Neural-network predictions (not calculations)

ML-r²SCAN+rVV10 gives Ga2S3 (space group P21/c) a cohesive energy Ec of 3.81 eV/atom.
ML-r²SCAN+rVV10 predicts that RaLa2Sb3O9 (space group R-3m) has a cohesive energy Ec of 5.40 eV/atom.